Hf4N2Si2S (C2/m) | ML-r2SCAN+rVV10 (remark: without LO-TO splitting) | highest optical phonon frequency at Γ: 612 1/cm
Sc3Mg2YO8 (Cm, no. 8) | ML-r²SCAN (remark: without LO-TO splitting) | highest optical phonon frequency at Γ: 644 1/cm
phosgenite (Pb2CO3Cl2) | ML-r²SCAN (remark: without LO-TO splitting) | highest optical phonon frequency at Γ: 1515 1/cm
ZrCuNaSe3 (P-1, no. 2) | ML-r2SCAN+rVV10 (remark: without LO-TO splitting) | highest optical phonon frequency at Γ: 245 1/cm
Ru3SnBr8F8 (I4/mmm, no. 139) | ML-r²SCAN (remark: without LO-TO splitting) | highest optical phonon frequency at Γ: 579 1/cm
NbTaTi2Al2O12 (Cm, no. 8) | ML-r²SCAN (remark: without LO-TO splitting) | highest optical phonon frequency at Γ: 888 1/cm
Al2Sr3Na6Ba3As8 (P-1, no. 2) | ML-r2SCAN+rVV10 (remark: without LO-TO splitting) | highest optical phonon frequency at Γ: 336 1/cm
B2SeS2 (I-42d) | ML-r2SCAN+rVV10 (remark: without LO-TO splitting) | highest optical phonon frequency at Γ: 767 1/cm